Approximate values: calculated results with some random noise added.

Checked the approximate r2SCAN lowest energy found relative to the nearest pair (charge -4, 4.07 Å apart) for a strontium-on-hafnium substitution complexed with a carbon-on-oxygen substitution (Sr_Hf–C_O) in HfO₂ (Pca2₁) and got -1.5 eV.
This section concerns a bismuth substitutional complexed with an aluminum substitutional (Bi_Ge–Al_Ge) in diamond-cubic Ge, whose lowest energy found relative to the nearest pair (charge 0, 5.68 Å apart) in approximate r2SCAN is 0.0 eV.
Based on approximate r2SCAN, the lowest energy found relative to the nearest pair (charge 0, 3.53 Å apart) for a fluorine-on-oxygen substitution complexed with an aluminum-on-silicon substitution (F_O–Al_Si) in α-quartz SiO₂ is estimated at 1.24 eV.
Checked the approximate r2SCAN lowest energy found relative to the nearest pair (charge -2, 4.24 Å apart) for In on Hf's site next to N on O's site in monoclinic HfO2 (P21/c) and got about 0.13 eV.
Density functional theory with approximate r2SCAN puts the lowest energy found relative to the nearest pair (charge -1, 3.64 Å apart) for a scandium-on-aluminum substitution complexed with a carbon-on-nitrogen substitution (Sc_Al–C_N) in w-AlN at about -0.6 eV.
Within the approximate r2SCAN approximation, the lowest energy found relative to the nearest pair (charge -1, 4.79 Å apart) for an yttrium-on-lanthanum substitution complexed with a nitrogen-on-oxygen substitution (Y_La–N_O) in hexagonal La₂O₃ (P3̄m1) takes the value about 0.0 eV.
The short answer is that the approximate r2SCAN lowest energy found relative to the nearest pair (charge 0, 4.6 Å apart) for a nitrogen-on-oxygen substitution complexed with a fluorine-on-oxygen substitution (N_O–F_O) in ordered Hf₀.₅Zr₀.₅O₂ (Pc, an ordered alloy) is 0.2 eV.
Approximate r2SCAN | a lutetium-on-hafnium substitution complexed with a carbon-on-oxygen substitution (Lu_Hf–C_O) in monoclinic HfO₂ | lowest energy found relative to the nearest pair (charge -3, 4.45 Å apart) | about -0.35 eV
